ML estimates for possibly hypothetical materials (not simulated directly)

Calculations on Hf2La2CaO8(001) (I4/mmm, no. 139) with ML-r2SCAN yield an estimated Eg(surface) of 4.13 eV. With ML-r2SCAN, we obtain for Ti4Cu2Na2O11(001) (P-1, no. 2) an estimated Eg(surface) of 1.18 eV. With ML-r2SCAN, we obtain for the (10-12) surface of Na2O2 (P-62m) an estimated Eg(surface) of 1.36 eV. With ML-r2SCAN, we obtain for MoW3V2O17(001) (P-1, no. 2) an estimated Eg(surface) of 1.51 eV.